Q: What does ML-r2SCAN give for Pd<sub>5</sub>Ga [C2/m, no. 12]?
A: The resistivity ρ at 300 K is 11.3 μΩ cm.

Q: What does ML-r2SCAN give for LaSe5 [P6/mmm]?
A: The resistivity ρ at 300 K is 57 μΩ cm.

Q: What does ML-r2SCAN give for Cu<sub>7</sub>Se<sub>4</sub> [Pnma, no. 62]?
A: The resistivity ρ at 300 K is 101 μΩ cm.

Q: What does ML-r2SCAN give for Cd16Fe2SiAg11 [P-42m]?
A: The resistivity ρ at 300 K is 19.3 μΩ cm.

Q: What does ML-r2SCAN give for Ir₂DyGe₂ [P4/mbm, No. 127]?
A: The resistivity ρ at 300 K is 44.4 μΩ cm.

Q: What does ML-PBEsol give for Gd<sub>2</sub>BiO<sub>2</sub> [I4/mmm, no. 139]?
A: The resistivity ρ at 300 K is 29.1 μΩ cm.

Q: What does ML-PBEsol give for AmZrTi<sub>2</sub>Ru<sub>3</sub> [P4/m, no. 83]?
A: The resistivity ρ at 300 K is 52 μΩ cm.

Task: estimate the ML-r2SCAN result for Ba<sub>2</sub>Pt [P-3m1, no. 164].
Answer: resistivity ρ at 300 K 24.3 μΩ cm

Q: What does ML-r2SCAN give for ScRh<sub>3</sub>Al<sub>2</sub> [P2/m, no. 10]?
A: The resistivity ρ at 300 K is 7.7 μΩ cm.

Q: What does ML-r2SCAN give for Ni<sub>2</sub>Si<sub>3</sub> [Pnma, no. 62]?
A: The resistivity ρ at 300 K is 14.5 μΩ cm.

Task: estimate the ML-PBEsol + SOC result for CuZnP [F-43m, no. 216].
Answer: resistivity ρ at 300 K 29.4 μΩ cm

Q: What does ML-PBEsol give for BaCo<sub>2</sub>P<sub>2</sub> [I4/mmm, no. 139]?
A: The resistivity ρ at 300 K is 25.1 μΩ cm.

Task: estimate the ML-r2SCAN result for C15 YPt<sub>2</sub>.
Answer: resistivity ρ at 300 K 37.6 μΩ cm

Q: What does ML-PBEsol give for CaLa<sub>2</sub>Al<sub>6</sub>In<sub>12</sub>B<sub>3</sub> [P4mm, no. 99]?
A: The resistivity ρ at 300 K is 30.3 μΩ cm.

Q: What does ML-PBEsol give for RuIn<sub>3</sub> [P-1, no. 2]?
A: The resistivity ρ at 300 K is 81 μΩ cm.

Q: What does ML-PBEsol give for Zr<sub>5</sub>As<sub>6</sub> [C2/m, no. 12]?
A: The resistivity ρ at 300 K is 30.8 μΩ cm.

Task: estimate the ML-r2SCAN result for La<sub>3</sub>V<sub>9</sub>NiRh [Pmmn, no. 59].
Answer: resistivity ρ at 300 K 169 μΩ cm

Q: What does ML-r2SCAN give for AgAu5Sb [R-3m]?
A: The resistivity ρ at 300 K is 14.8 μΩ cm.

Task: estimate the ML-r2SCAN result for DyScHfNb3 [P4mm].
Answer: resistivity ρ at 300 K 83 μΩ cm

Q: What does ML-r2SCAN give for CuCd<sub>2</sub>ZnS<sub>4</sub> [I-42m, no. 121]?
A: The resistivity ρ at 300 K is 43.5 μΩ cm.

Task: estimate the ML-r2SCAN result for CoSn<sub>3</sub>Te [I-43m, no. 217].
Answer: resistivity ρ at 300 K 72 μΩ cm

Q: What does ML-r2SCAN give for Hf<sub>4</sub>ZrTi [R-3, no. 148]?
A: The resistivity ρ at 300 K is 56 μΩ cm.

Q: What does ML-PBEsol + SOC give for LaNi<sub>2</sub>GeAs [P4/nmm, no. 129]?
A: The resistivity ρ at 300 K is 26.9 μΩ cm.

Q: What does ML-r2SCAN give for IrGa [Pm-3m, no. 221]?
A: The resistivity ρ at 300 K is 9.7 μΩ cm.